- Bi3AlO6 (space group Cmc21): ML-DFT (r2SCAN) static dielectric constant ε0 45.0
- orthorhombic Ca4TeSe2S (space group Imma, orthorhombic): ML-r²SCAN and r²SCAN+rVV10 static dielectric constant ε0 11.5
- cubic Ba2CuWO6 (space group Fm-3m, cubic): ML-r²SCAN+U and HSE06 static dielectric constant ε0 27.5
- monoclinic Ba5Si2N6 (space group C2/c, monoclinic): ML-DFT (r2SCAN) static dielectric constant ε0 24.1
- ScTa3In2GeO14 (space group P-1): ML-r²SCANh static dielectric constant ε0 26.2
- K2SnSi6O15 (space group P2/c): ML-DFT (r2SCAN) static dielectric constant ε0 6.55
- Ga3InO6 (space group R-3): ML-DFT (r2SCAN) static dielectric constant ε0 13.8
- rhombohedral AcCr3(BO3)4 (space group R32, rhombohedral): ML-r²SCAN+U and HSE06 static dielectric constant ε0 10.5
- triclinic Gd3SbS6 (space group P1, triclinic): ML-r²SCAN and r²SCAN+rVV10 static dielectric constant ε0 21.8
- Ca4As2O (space group I4/mmm): ML-DFT (r2SCAN) static dielectric constant ε0 25.7
- triclinic Lu4Nb2O11 (space group P-1, triclinic): ML-DFT (r2SCAN) static dielectric constant ε0 23.4
- hexagonal NaAg3Mo2O8 (space group P63mc, hexagonal): ML-DFT (r2SCAN) static dielectric constant ε0 10.0